Estimated by a model fitted to DFT

ML-predicted r²SCAN+rVV10 run on ZnS(110) (F-43m) on La2TiO5(001) (Pnma) finished: work of separation = 1.34 J/m²
ML-predicted r²SCAN+rVV10 run on Pm-3m ScAl3(111) on P-3m1 MgCl2(0001) (remark: this method failed a lab check: work of separation) finished: work of separation = 0.2 J/m²
ML-predicted r²SCAN+rVV10 run on W(100) (Im-3m) on ZnSnSb2(100) (I-42d) (remark: this method failed a lab check: work of separation) finished: work of separation = 2.66 J/m²
ML-predicted r²SCAN+rVV10 run on Nb(110) (Im-3m) on HoRh(110) (Pm-3m) finished: work of separation = 3.7 J/m²
ML-predicted r²SCAN+rVV10 run on ScRh3(111) (Pm-3m) on Mg2Sn(111) (Fm-3m) (remark: this method failed a lab check: work of separation) finished: work of separation = 2.19 J/m²
ML-predicted r²SCAN+rVV10 run on In(101)/Na2O(111) (antifluorite type) stack (remark: this method failed a lab check: a work of adhesion's change between two substrates) finished: work of separation = 0.59 J/m²
ML-predicted r²SCAN+rVV10 run on Im-3m Mo(110) on Fm-3m Pd(111) finished: work of separation = 5.1 J/m²
ML-predicted r²SCAN+rVV10 run on NiSi(001) (Pnma) on NdZn(100) (Pm-3m) finished: work of separation = 3.09 J/m²
ML-predicted r²SCAN+rVV10 run on Pd(111) on B-ended ZrB2(0001) (aluminium diboride structure) (remark: this method has passed no lab check, and failed one on pairs that react) finished: work of separation = 4.66 J/m²
ML-predicted r²SCAN+rVV10 run on Pm-3m SrHg(100) on I4/mcm Ta2Si(211) finished: work of separation = 2.15 J/m²
ML-predicted r²SCAN+rVV10 run on Tl(0001)/CaF2(111) (fluorite type) stack (remark: this method failed a lab check: a work of adhesion's change between two substrates) finished: work of separation = 0.34 J/m²
ML-predicted r²SCAN+rVV10 run on Pb(111) (Fm-3m) on PtS2(0001) (P-3m1) (remark: this method failed a lab check: work of separation) finished: work of separation = 0.69 J/m²